Machine-learning estimates, not calculations

surrogate r2SCAN gives substitutional As on the O sublattice diffusing with a O vacancy [-1] in Al2O3 (R-3c) (corundum) a kinetic barrier to long-range diffusion of 4.8 eV. estimated HSE06 gives a nearest-neighbor pair of a lithium atom at an interstitial site and a Se_Te substitution in zinc-blende ZnTe a charge-conserving binding energy for Se_Te(0) + Li_i(+1) → Se_Te–Li_i(+1) of 0.07 eV. ML-predicted HSE06 gives a single Sc atom replacing Hf immediately neighbouring substitutional Mn on the Hf site in monoclinic HfO2 (remark: shallow levels aren't counted) an energy of the +2/+1 transition above the valence band top of 0.23 eV. surrogate HSE06 predicts that the Te_O-Zr_Si pair in α-quartz SiO2 (remark: shallow levels aren't counted) has an energy of the +1/0 transition above the valence band top of 2.53 eV. surrogate HSE06 gives Zn on the Si sublattice adjacent to the Al-on-Si substitution in silicon a binding energy at E_F = mid-gap of 0.63 eV. ML-HSE06 predicts that a complex of substitutional magnesium on the tin sublattice and substitutional niobium on the tin sublattice in romarchite (SnO) has a charge-neutral pair binding energy of 0.3 eV. ML-predicted HSE06 gives a H atom at an interstitial site beside a Fe atom at an interstitial site in β-Ga2O3 (remark: shallow levels aren't counted) a depth of the +3/+2 level below the CBM of 2.43 eV. ML-predicted HSE06 gives a single Ag atom replacing Ti as a nearest neighbour of the Ti vacancy in anatase TiO2 (I41/amd) (remark: shallow levels aren't counted) a -5/-7 ionization level above the VBM of 2.19 eV. ML-predicted HSE06 gives one As atom in place of a host Si atom and the S-on-C substitution side by side in 4H-SiC (remark: shallow levels aren't counted) a charge transition level (+2/+1) below the conduction band minimum of 1.62 eV. ML-estimated HSE06 predicts that S on O moving with a neighbouring V_O in the +2 charge state in ZrO2 (tetragonal) has a migration barrier of 1.58 eV. ML-estimated HSE06 predicts that the Ta_Si-Y_Si pair in β-Si3N4 has a defect-pair binding energy for Ta_Si(-1) + Y_Si(-1) → Ta_Si–Y_Si(-2) of -0.13 eV. ML-estimated HSE06 predicts that Mn on Al's site next to Zn on Al's site in wurtzite AlN (P63mc) has a defect-pair binding energy for Mn_Al(+1) + Zn_Al(-1) → Mn_Al–Zn_Al(0) of 0.71 eV. ML-estimated r2SCAN predicts that W migration by the vacancy mechanism in Ge (Fd-3m) (diamond-cubic, on Ge's site, paired with a vacancy of Ge, charge +3) has a migration barrier of 1.65 eV. estimated r2SCAN gives P migration by the interstitial mechanism in In2O3 (Ia-3) (bixbyite, charge +3) a migration barrier of 1.59 eV. ML-predicted HSE06 predicts that the Ca_Zn substitutional defect adjacent to interstitial Ni in B4 ZnO has a binding energy (positive if they attract) (Ca_Zn(0) + Ni_i(0) → Ca_Zn–Ni_i(0)) of 0.11 eV. ML-r2SCAN predicts that Nb on interstitial sites in the +2 charge state in GaN (P63mc) (wurtzite) has a kinetic barrier to long-range diffusion of 1.44 eV.